Estimated by a model fitted to DFT

At the ML-r²SCAN+rVV10 level, In(001) on top of LiGa(110) shows a work of separation (WoS) of 1.17 J/m².
At the ML-r²SCAN+rVV10 level, LiPd(10-11) on top of Co$_{2}$Si(001) shows a work of separation (WoS) of 3.09 J/m².
According to ML-r²SCAN+rVV10, MoN(10-10) on top of CrB$_{4}$(100) has a work of separation (WoS) of 5.16 J/m².
At the ML-r²SCAN+rVV10 level, CoAl(110) in contact with ScB$_{2}$(10−11) (remark: this method has passed no lab check, and failed one on pairs that react) shows an interfacial cleavage energy of 3.37 J/m².
According to ML-r²SCAN+rVV10, Cd(0001) in contact with Y$_{2}$SiO$_{5}$(001) (remark: this method failed a lab check: a work of adhesion's change between two substrates) has an interfacial cleavage energy of 0.63 J/m².
According to ML-r²SCAN+rVV10, IrGe(011) on top of Sr(10-10) has a work of separation (WoS) of 2.46 J/m².
At the ML-r²SCAN+rVV10 level, AlF$_{3}$(01-12) on top of FeSe$_{2}$(010) shows a work of separation (WoS) of 0.65 J/m².
According to ML-r²SCAN+rVV10, Be(10-10) on top of MoB(001) has a work of separation (WoS) of 3.83 J/m².